Zn2Si2As3P in C2, Li on Zn's site by ML-hybrid DFT (HSE06) (remark: further charges may be stable) → transition level above valence band (0/-1) 0.02 eV